Estimates for ideal, clean interfaces

Q: What does estimated r2SCAN+rVV10 give for a tetragonal Hf3Te2(001)/cubic SrZrO3(100) stack (remark: this method failed a lab check: work of separation)?
A: The work of separation per unit area is 0.45 J m-2.

Q: What does estimated r2SCAN+rVV10 give for an orthorhombic SrBi2Ta2O9(100)/cubic RuGe(100) stack?
A: The work of separation per unit area is 1.38 J m-2.

Task: estimate the estimated r2SCAN+rVV10 result for a B3 BeTe(100)/tetragonal SnF4(001) stack.
Answer: work of separation per unit area 1.24 J m-2

Task: estimate the estimated r2SCAN+rVV10 result for a body-centered cubic Nb(111)/rhombohedral RbTbS2(10-14) stack (remark: this method failed a lab check: work of separation).
Answer: work of separation per unit area 1.71 J m-2

Task: estimate the estimated r2SCAN+rVV10 result for Pd(111) deposited on aluminium diboride-structured MgB2(10−11) (remark: this method has passed no lab check, and failed one on pairs that react).
Answer: interface separation energy 3.84 J m-2

Q: What does estimated r2SCAN+rVV10 give for Fm-3m Pb(100) on P63/mmc Cd(0001)?
A: The work of separation per unit area is 0.89 J m-2.

Q: What does estimated r2SCAN+rVV10 give for a monoclinic Pt6Si5(001)/cubic AcH2(111) stack?
A: The work of separation per unit area is 2.39 J m-2.

Task: estimate the estimated r2SCAN+rVV10 result for a cubic TiIr3(110)/orthorhombic Sr2Ta2O7(010) stack (remark: this method failed a lab check: work of separation).
Answer: work of separation per unit area 1.62 J m-2